Machine-learning estimates, not calculations

β-Ga2O3 (C2/m), C on Ga's site next to Ga on O's site by estimated HSE06 → equilibrium binding energy at the conduction band's bottom 2.9 eV
germanium, Pd on Ge's site next to interstitial Ge by ML-estimated HSE06 → binding energy for Pd_Ge(0) + Ge_i(0) → Pd_Ge–Ge_i(0) 2.01 eV
diamond cubic Si (Fd-3m), substitutional N on the Si site directly beside a single O atom replacing Si by ML-predicted HSE06 → binding energy (positive if they attract) (N_Si(0) + O_Si(0) → N_Si–O_Si(0)) 2.67 eV
α-Al2O3, Sn on Al's site next to Y on Al's site by surrogate HSE06 → binding energy (positive if they attract) (Sn_Al(-1) + Y_Al(0) → Sn_Al–Y_Al(-1)) 0.31 eV
monoclinic HfO2 (P21/c), 1NN complex of Zr substituting for Hf with a single Si atom replacing O by estimated HSE06 → binding energy (positive if they attract) (between neutral defects) 0.16 eV
Hf0.5Zr0.5O2 in hafnia's polar orthorhombic form, with Hf and Zr in alternate (001) planes, C at a site normally held by O and an interstitial Be atom on neighbouring sites by ML-predicted HSE06 → binding energy (positive if they attract) (between neutral defects) 4.73 eV
rutile SnO2 (P42/mnm), one N atom in place of a host O atom adjacent to N at a site normally held by O by ML-HSE06 → binding energy of the neutral pair 0.32 eV
wurtzite GaN (P63mc), Ta on the Ga sublattice adjacent to substitutional Re on the Ga site by surrogate HSE06 → energy released by the reaction Re_Ga(0) + Ta_Ga(+1) → Re_Ga–Ta_Ga(+1) 0.92 eV
monoclinic ZrO2 (P21/c), complex of K substituting for Zr and an extra, interstitial Na atom by surrogate HSE06 → energy lowering upon pairing, K_Zr(+1) + Na_i(+1) → K_Zr–Na_i(+2) 0.23 eV
4H-SiC, missing C atom beside a Ni atom occupying a Si site by ML-predicted HSE06 → binding energy (positive if they attract) (Ni_Si(-1) + v_C(+1) → Ni_Si–v_C(0)) 3.08 eV
beta-Si3N4, 1NN complex of P at a site normally held by Si with the Ca-on-Si substitution by ML-estimated HSE06 → reaction energy gain for Ca_Si(0) + P_Si(+1) → Ca_Si–P_Si(+1) 0.84 eV
diamond (C), complex of a substitutional Mg dopant and vanadium in an interstitial position by ML-estimated HSE06 → binding energy E_b (energy cost of separating the pair) for neutral defects 6.53 eV